Surrogate-model predictions for known or invented materials (not calculations):

Calculations on a Re (0001)/polar orthorhombic hafnia-type HfO$_{2}$ (110) stack with ML-r2SCAN+rVV10 with HSE06 band edges yield a Schottky barrier height for electrons of 2.58 eV.
With ML-r2SCAN meta-GGA, we obtain for amorphous Ge46Sn27Al22N5 oxide (remark: a learned potential made the glass) an ε$_{s}$ of 9.5.
With ML-r2SCAN meta-GGA, we obtain for K$_{4}$Mg$_{3}$O$_{5}$ in C2/c an ε(0) of 9.2.
With ML-r2SCAN meta-GGA, we obtain for CsGa$_{5}$O$_{8}$ in C2/m (remark: without LO-TO splitting) a highest phonon wavenumber at q = 0 (without LO–TO splitting) of 790 cm⁻¹.